# A fitted model's guesses for materials that may not exist

When tetragonal Li2Pb(OH)6 (I4/mmm, tetragonal) is calculated with ML-r2SCAN+rVV10, the hole mass is 2.90 m_e.

We ran an ML model of a dielectric-dependent hybrid + SOC on the junction between LaGa0.75Sc0.25O3 and Ba0.5Sr0.5TiO3, coherently strained to (001)-oriented K0.5Ag0.5Ta0.5Nb0.5O3 (remark: this method failed a lab check) and found that its hole barrier from the first layer into the second is -0.32 eV.